Machine-learning estimates, not calculations

formula; functional; remark; work of separation [J/m²]
hexagonal niobium diboride (11-20) on an orthorhombic neodymium gallate (110) substrate; estimated r2SCAN+rVV10; this method failed a lab check: work of separation; 1.83
cubic BaMoO3(110) on a rhombohedral barium orthovanadate (01-12) substrate; estimated r2SCAN+rVV10; this method failed a lab check: work of separation; 1.27
cubic scandium dodecaboride (110) on a hexagonal Ti2GaN(0001) substrate; estimated r2SCAN+rVV10; -; 5.77
trigonal Ti6O(10-10) on a trigonal calcium metaantimonate (11-20) substrate; estimated r2SCAN+rVV10; this method failed a lab check: work of separation; 5.27
monoclinic molybdenum ditelluride (001) on a cubic lead fluoride (111) substrate; estimated r2SCAN+rVV10; this method failed a lab check: work of separation; 0.26
tetragonal tantalum phosphide (101) on a tetragonal Ba2TiSi2O8(110) substrate; estimated r2SCAN+rVV10; this method failed a lab check: work of separation; 1.59
titanium disilicide (010) (Cmcm) on an orthorhombic zirconium monogermanide (010) substrate; estimated r2SCAN+rVV10; -; 3.04
rhombohedral KTbS2(0001) on a rhombohedral RbHoS2(11-20) substrate; estimated r2SCAN+rVV10; -; 0.38
CuZn(110)–tantalum pentoxide (110) interface; estimated r2SCAN+rVV10; this method failed a lab check: a work of adhesion's change between two substrates; 0.93
aluminum(111)–yttrium fluoride (010) interface; estimated r2SCAN+rVV10; this method failed a lab check: a work of adhesion's change between two substrates; 0.26
tetragonal Ba3In2O6(001) on a cubic zinc selenide (110) substrate; estimated r2SCAN+rVV10; -; 0.49
cubic hafnium carbide (100) on an orthorhombic molybdenum diphosphide (010) substrate; estimated r2SCAN+rVV10; -; 1.8
Fm-3m Rh(111) on Fm-3m Rb2O(111); estimated r2SCAN+rVV10; this method failed a lab check: work of separation; 0.72
cadmium(0001)–Y-terminated yttrium diboride (0001) interface; estimated r2SCAN+rVV10; this method has passed no lab check, and failed one on pairs that react; 1.74
P6/mmm HfB2(10-11) on Pnnm FeSe2(001); estimated r2SCAN+rVV10; this method failed a lab check: work of separation; 2.2
hexagonal magnesium(0001) on a hexagonal holmium(10-10) substrate; estimated r2SCAN+rVV10; -; 1.85
hexagonal Ta2GaC(0001) on a tetragonal barium titanate (110) substrate; estimated r2SCAN+rVV10; this method failed a lab check: work of separation; 2.25
cubic lithium iodide (100) on a tetragonal zinc indium telluride (100) substrate; estimated r2SCAN+rVV10; -; 0.2
I4/mmm ZrAl3(101) on Pm-3m NdHg(110); estimated r2SCAN+rVV10; -; 2.17
orthorhombic platinum silicide (011) on an orthorhombic zinc monoarsenide (001) substrate; estimated r2SCAN+rVV10; this method failed a lab check: work of separation; 1.61
Cmcm Pd3S(110) on Cmcm La3TaO7(001); estimated r2SCAN+rVV10; this method failed a lab check: work of separation; 1.08
cubic TiRu(100) on a cubic YPd3(110) substrate; estimated r2SCAN+rVV10; -; 4.23
cubic yttrium monoselenide (100) on a tetragonal silver aluminum selenide (101) substrate; estimated r2SCAN+rVV10; this method failed a lab check: work of separation; 0.88
trigonal Ti3O(10-11) on an orthorhombic GeAsSe(001) substrate; estimated r2SCAN+rVV10; this method failed a lab check: work of separation; 2.75
cubic gold(100) on a cubic Co2FeSi(111) substrate; estimated r2SCAN+rVV10; -; 3.38
Pm-3m PrHg(111) on P-6m2 NbN(10-10); estimated r2SCAN+rVV10; -; 2.15
tetragonal Ti5Si4(001) on a cubic cadmium telluride (110) substrate; estimated r2SCAN+rVV10; this method failed a lab check: work of separation; 1.45
Fd-3m YRh2(110) on Ia-3 Dy2O3(110); estimated r2SCAN+rVV10; this method failed a lab check: work of separation; 2.06
ruthenium(0001)–vanadium pentoxide (001) interface; estimated r2SCAN+rVV10; this method failed a lab check: a work of adhesion's change between two substrates; 1.19
platinum(111)–WSi-terminated pentatungsten trisilicide (110) interface; estimated r2SCAN+rVV10; this method has passed no lab check, and failed one on pairs that react; 5.15
Pm-3m LaMg(100) on Pnma NiSi(011); estimated r2SCAN+rVV10; -; 2.92
hexagonal zinc oxide (0001)A on a cubic calcium oxide (100) substrate; estimated r2SCAN+rVV10; -; 1.38